Surrogate-model predictions

According to ML-predicted r2SCAN+rVV10, LiCl (100) with a β-W (100) overlayer (remark: this method failed a lab check: work of separation) has a work of separation of 0.92 J/m².